1. amorphous Ta₂Hf₂O₉ on 4H-SiC: ML-r2SCAN with hybrid band edges (remark: a learned potential made the glass; this method failed a lab check) conduction-edge offset (insulator relative to the semiconductor) 0.5 eV
2. Al₅Ta₆ (C2/m): ML-r2SCAN, quasi-harmonic to first order αV/3 at 300 K (r2SCAN) 7 10⁻⁶/K